Machine-learning estimates, not calculations

At the ML-r2SCAN+rVV10 level, tetragonal Nb₅Te₄(110) covered by hexagonal NdGa₂(0001) shows a work of separation of 1.6 J/m².

According to ML-r2SCAN+rVV10, orthorhombic TiGe₂(010) covered by face-centered cubic Rh(100) has a work of separation of 4.38 J/m².

According to ML-r2SCAN+rVV10, R-3m Pt2Te3(0001) on R-3m RbTmS2(0001) (remark: this method failed a lab check: work of separation) has a work of separation of 0.29 J/m².

According to ML-r2SCAN+rVV10, Pnma ThS2(100) on I41/amd Mg2NF(001) has a work of separation of 0.55 J/m².

According to ML-r2SCAN+rVV10, rhombohedral Ga₂O₃(011̄2) covered by cubic ZrN(100) (remark: this method failed a lab check: work of separation) has a work of separation of 1.83 J/m².

According to ML-r2SCAN+rVV10, orthorhombic CaCl₂(100) covered by face-centered cubic Pt(100) (remark: this method failed a lab check: work of separation) has a work of separation of 0.79 J/m².

At the ML-r2SCAN+rVV10 level, I41md TaAs(103) on R-3m RbLaS2(0001) (remark: this method failed a lab check: work of separation) shows a work of separation of 0.37 J/m².

At the ML-r2SCAN+rVV10 level, hexagonal Nd(0001) covered by hexagonal SrAg₅(0001) shows a work of separation of 2.01 J/m².

At the ML-r2SCAN+rVV10 level, a Tl(0001) coating on TiAl-terminated antiperovskite-type Ti₃AlN(001) (remark: this method has passed no lab check, and failed one on pairs that react) shows a work of separation of 1.56 J/m².

According to ML-r2SCAN+rVV10, rhombohedral LiRhO₂(101̄4) covered by monoclinic SrGa₄O₇(100) has a work of separation of 2.11 J/m².

According to ML-r2SCAN+rVV10, tetragonal Pb₂ZrTiO₆(110) [perovskite (100)] covered by ReO3-type UO₃(100) has a work of separation of 1.13 J/m².

At the ML-r2SCAN+rVV10 level, zinc-blende BN(110) covered by hexagonal Sm(0001) (remark: this method failed a lab check: work of separation) shows a work of separation of 1.91 J/m².

At the ML-r2SCAN+rVV10 level, a Pd(001) coating on TiSi-terminated Mn5Si3-type Ti₅Si₃(101̄1) (remark: this method has passed no lab check, and failed one on pairs that react) shows a work of separation of 4.59 J/m².

At the ML-r2SCAN+rVV10 level, Fm-3m Co2MnSi(111) on P63/mmc Os(0001) shows a work of separation of 4.73 J/m².

According to ML-r2SCAN+rVV10, an Y(0001) coating on tungsten carbide-type MoC(101̄0) (remark: this method has passed no lab check, and failed one on pairs that react) has a work of separation of 4.24 J/m².

According to ML-r2SCAN+rVV10, an Au(001) coating on δ-MoN-type MoN(101̄1) (remark: this method has passed no lab check, and failed one on pairs that react) has a work of separation of 2.55 J/m².

According to ML-r2SCAN+rVV10, trigonal Ti₂O(011̄1) covered by tetragonal HfSiS(001) has a work of separation of 1.67 J/m².

According to ML-r2SCAN+rVV10, α-SeO₂(100) covered by cubic ZrIr₃(111) (remark: this method failed a lab check: work of separation) has a work of separation of 1.79 J/m².

At the ML-r2SCAN+rVV10 level, orthorhombic In₄Te₃(010) covered by rutile-type IrO₂(100) (remark: this method failed a lab check: work of separation) shows a work of separation of 1.48 J/m².

At the ML-r2SCAN+rVV10 level, monoclinic Cu₆Sn₅(100) covered by orthorhombic TiSi(110) shows a work of separation of 2.38 J/m².

At the ML-r2SCAN+rVV10 level, tetragonal LaOBr(001) covered by cubic LaSb(100) (remark: this method failed a lab check: work of separation) shows a work of separation of 0.23 J/m².

According to ML-r2SCAN+rVV10, P4/mmm FePt(001) on P4/nmm LaOCl(001) (remark: this method failed a lab check: work of separation) has a work of separation of 0.75 J/m².

According to ML-r2SCAN+rVV10, cubic Co₂MnGa(111) covered by rutile-type IrO₂(100) has a work of separation of 4.16 J/m².

At the ML-r2SCAN+rVV10 level, V(110) on PbO(001) (litharge structure) (remark: this method failed a lab check: a work of adhesion's change between two substrates) shows a work of separation of 0.88 J/m².

At the ML-r2SCAN+rVV10 level, a Sb(0001) coating on rock salt-type NbC(001) (remark: this method has passed no lab check, and failed one on pairs that react) shows a work of separation of 0.71 J/m².

At the ML-r2SCAN+rVV10 level, cubic SrTiO₃(110) covered by rhombohedral Ba₂NF(101̄4) shows a work of separation of 1.1 J/m².

At the ML-r2SCAN+rVV10 level, hexagonal PrBr₃(101̄0) covered by rutile-type RuO₂(101) (remark: this method failed a lab check: work of separation) shows a work of separation of 0.68 J/m².

According to ML-r2SCAN+rVV10, trigonal SiO₂(101̄0) covered by monoclinic TaSb₂(001) (remark: this method failed a lab check: work of separation) has a work of separation of 3 J/m².

According to ML-r2SCAN+rVV10, cubic PtAl(110) covered by MAX-phase Zr₂InN(101̄0) has a work of separation of 2.49 J/m².

According to ML-r2SCAN+rVV10, Pm-3m YPt3(100) on Cmcm AgCuS(110) (remark: this method failed a lab check: work of separation) has a work of separation of 2.24 J/m².

At the ML-r2SCAN+rVV10 level, cubic ScNiSb(100) covered by orthorhombic Sr₂In₂O₅(100) shows a work of separation of 2.64 J/m².

At the ML-r2SCAN+rVV10 level, trigonal Ti₃O(101̄1) covered by cubic LuMg(100) shows a work of separation of 2.81 J/m².